Output of a DFT surrogate for known or invented materials (not calculations).

TaSi$_{2}$(0001)/RbDyS$_{2}$(0001) stack; ML-r2SCAN+rVV10 with HSE06 band edges (remark: this method failed a lab check; 4f levels left out); n-type Schottky barrier height: 2.96 eV
AlB$_{2}$(10$\bar{1}$2)/As$_{2}$Se$_{3}$(010) stack; ML-r2SCAN+rVV10 with HSE06 band edges (remark: this method failed a lab check); n-type Schottky barrier height: 1.22 eV
Nb$_{4}$AlC$_{3}$(0001)/Na$_{2}$Se(111) stack; ML-r2SCAN+rVV10 with HSE06 band edges (remark: this method failed a lab check); n-type Schottky barrier height: -0.08 eV
Pd(110)/hexagonal GaN(10$\bar{1}$0) stack; ML-r2SCAN+rVV10 with HSE06 band edges (remark: this method failed a lab check); n-type Schottky barrier height: 1.64 eV